Machine-learning estimates for possibly hypothetical materials:

monolayer WSSe (S side down) on Au(100)
functional: ML-r2SCAN+rVV10
unrelaxed work of adhesion: 0.7 J m-2

Ir(100) contact to ML GeS
functional: ML-r2SCAN+rVV10
unrelaxed work of adhesion: 3.5 J m-2

Tl(10-10) contact to ML ZrS3
functional: ML-r2SCAN+rVV10
unrelaxed work of adhesion: 0.4 J m-2

monolayer Bi2Se3 on TiSe2
functional: ML-r2SCAN+rVV10
unrelaxed work of adhesion: 0.2 J m-2

W(110) contact to ML PbI2
functional: ML-r2SCAN+rVV10
unrelaxed work of adhesion: 2.0 J m-2

ZrTe2 contact to ML ZrNCl
functional: ML-r2SCAN+rVV10
unrelaxed work of adhesion: 0.2 J m-2

RuO2(110) contact to ML MoSi2N4
functional: ML-r2SCAN+rVV10
unrelaxed work of adhesion: 0.4 J m-2

Nb(110) contact to ML ZrS3
functional: ML-r2SCAN+rVV10
unrelaxed work of adhesion: 6.0 J m-2

Pt3Sn(111) contact to ML MoTe2
functional: ML-r2SCAN+rVV10
unrelaxed work of adhesion: 1.1 J m-2

monolayer BiOBr on As(01-12)
functional: ML-r2SCAN+rVV10
unrelaxed work of adhesion: 0.3 J m-2

In(001) contact to ML MoSSe (Se side down)
functional: ML-r2SCAN+rVV10
unrelaxed work of adhesion: 0.4 J m-2

TaS2 contact to ML BiOI
functional: ML-r2SCAN+rVV10
unrelaxed work of adhesion: 0.2 J m-2

MoSi2(110) contact to ML SnO
functional: ML-r2SCAN+rVV10
unrelaxed work of adhesion: 1.3 J m-2

monolayer MoSe2 on NiSi2(110)
functional: ML-r2SCAN+rVV10
unrelaxed work of adhesion: 0.4 J m-2

monolayer phosphorene on NbS2
functional: ML-r2SCAN+rVV10
unrelaxed work of adhesion: 0.4 J m-2

IrTe2 contact to ML HfSe2
functional: ML-r2SCAN+rVV10
unrelaxed work of adhesion: 0.3 J m-2

Pt3Sn(111) contact to ML SnS
functional: ML-r2SCAN+rVV10
unrelaxed work of adhesion: 1.7 J m-2

PtTe2 contact to ML MoSe2
functional: ML-r2SCAN+rVV10
unrelaxed work of adhesion: 0.3 J m-2

NiTe2 contact to ML MoSSe (S side down)
functional: ML-r2SCAN+rVV10
unrelaxed work of adhesion: 0.3 J m-2

IrTe2 contact to ML HfS2
functional: ML-r2SCAN+rVV10
unrelaxed work of adhesion: 0.3 J m-2

Ti2CCl2 contact to ML TiS3
functional: ML-r2SCAN+rVV10
unrelaxed work of adhesion: 0.3 J m-2

Pb(111) contact to ML SnS2
functional: ML-r2SCAN+rVV10
unrelaxed work of adhesion: 0.5 J m-2

VTe2 contact to ML PbI2
functional: ML-r2SCAN+rVV10
unrelaxed work of adhesion: 0.2 J m-2

monolayer GeS on Al(110)
functional: ML-r2SCAN+rVV10
unrelaxed work of adhesion: 1.1 J m-2

monolayer PtS2 on RhTe2
functional: ML-r2SCAN+rVV10
unrelaxed work of adhesion: 0.3 J m-2

TiN(100) contact to ML h-BN
functional: ML-r2SCAN+rVV10
unrelaxed work of adhesion: 0.4 J m-2

PdBi2 contact to ML HfS2
functional: ML-r2SCAN+rVV10
unrelaxed work of adhesion: 0.4 J m-2

AuAl2(111) contact to ML phosphorene
functional: ML-r2SCAN+rVV10
unrelaxed work of adhesion: 1.0 J m-2

Sn(101) contact to ML PtS2
functional: ML-r2SCAN+rVV10
unrelaxed work of adhesion: 0.5 J m-2

Mo(111) contact to ML TiS3
functional: ML-r2SCAN+rVV10
unrelaxed work of adhesion: 5.4 J m-2

NiSi2(110) contact to ML GaTe
functional: ML-r2SCAN+rVV10
unrelaxed work of adhesion: 0.3 J m-2

WSi2(110) contact to ML SnSe2
functional: ML-r2SCAN+rVV10
unrelaxed work of adhesion: 2.6 J m-2